Estimated by a model fitted to DFT

crystal & theory & remark & ideal work of separation [J/m2] \\
\hline
Mo(110) (Im$\bar{3}$m) on a CoSi(110) (P2$_1$3) substrate & ML-r²SCAN+rVV10 & - & 4.5 \\
ZrO$_2$(101) (P4$_2$/nmc) on an InSe(0001) (P6$_3$/mmc) substrate & ML-r²SCAN+rVV10 & - & 0.3 \\
Fd-3m ZrW2(110) on P63/mmc Ti2AlC(0001) & ML-r²SCAN+rVV10 & - & 4.3 \\
Nb$_5$Te$_4$(110) (I4/m) on an YPo(100) (Fm$\bar{3}$m) substrate & ML-r²SCAN+rVV10 & - & 0.6 \\
Al(111) on Pt-terminated delafossite-structured PtCoO$_2$(0001) & ML-r²SCAN+rVV10 & this method has passed no lab check, and failed one on pairs that react & 5.8 \\
Li(110) (Im$\bar{3}$m) on a TiSi$_2$(021) (Cmcm) substrate & ML-r²SCAN+rVV10 & - & 2.2 \\
MgAu(110) (Pm$\bar{3}$m) on a MgCN$_2$(01$\bar{1}$2) (R$\bar{3}$m) substrate & ML-r²SCAN+rVV10 & this method failed a lab check: work of separation & 0.5 \\
Rh(001) on TaN(11$\bar{2}$0) (ε-TaN type) & ML-r²SCAN+rVV10 & this method has passed no lab check, and failed one on pairs that react & 3.1 \\
YPt$_3$(111) (Pm$\bar{3}$m) on a Ba$_3$Nb$_2$O$_8$(0001) (R$\bar{3}$m) substrate & ML-r²SCAN+rVV10 & this method failed a lab check: work of separation & 1.3 \\
P63/mmc Ti(0001) on Pm-3m MgAg(110) & ML-r²SCAN+rVV10 & - & 2.8 \\
Pmc21 ScAlN2(100) [wurtzite (11-20)] on I4/mcm Ba3SiO5(110) & ML-r²SCAN+rVV10 & - & 2 \\
NaCl(100) (Fm$\bar{3}$m) on a Cu$_3$TaTe$_4$(100) (P$\bar{4}$3m) substrate & ML-r²SCAN+rVV10 & - & 0.4 \\
I4/mcm Ta5Ge3(101) on Im-3m Na(111) & ML-r²SCAN+rVV10 & - & 1.4 \\
CdTe(110) (F$\bar{4}$3m) on a Ca$_3$SnO(110) (Pm$\bar{3}$m) substrate & ML-r²SCAN+rVV10 & - & 1.4 \\
Nb(111) (Im$\bar{3}$m) on a Pd(111) (Fm$\bar{3}$m) substrate & ML-r²SCAN+rVV10 & - & 4.5 \\
P4/mbm Nb3B2(100) on R-3c AlF3(11-20) & ML-r²SCAN+rVV10 & this method failed a lab check: work of separation & 0.9 \\
LaCu$_2$(0001) (P6/mmm) on a Ti(0001) (P6$_3$/mmc) substrate & ML-r²SCAN+rVV10 & - & 3.6 \\
Ti$_9$Se$_2$(100) (Pbam) on a Mo(100) (Im$\bar{3}$m) substrate & ML-r²SCAN+rVV10 & - & 5.4 \\
I-42d AgAlTe2(110) on Pnma InSbS3(001) & ML-r²SCAN+rVV10 & - & 0.3 \\
LaRh$_2$(110) (Fd$\bar{3}$m) on a Ba$_3$In$_2$O$_6$(001) (I4/mmm) substrate & ML-r²SCAN+rVV10 & this method failed a lab check: work of separation & 1.4 \\
Ti$_3$AlC(100) (Pm$\bar{3}$m) on a CdTe(100) (F$\bar{4}$3m) substrate & ML-r²SCAN+rVV10 & this method failed a lab check: work of separation & 1.9 \\
YbIn(110) (Pm$\bar{3}$m) on a Ga$_2$Se$_3$(010) (Cc) substrate & ML-r²SCAN+rVV10 & this method failed a lab check: work of separation & 1.6 \\
BAs(100) (F$\bar{4}$3m) on a CdO(100) (Fm$\bar{3}$m) substrate & ML-r²SCAN+rVV10 & - & 2.6 \\
ScPt$_3$(111) (Pm$\bar{3}$m) on an AgBr(100) (Fm$\bar{3}$m) substrate & ML-r²SCAN+rVV10 & this method failed a lab check: work of separation & 1.4 \\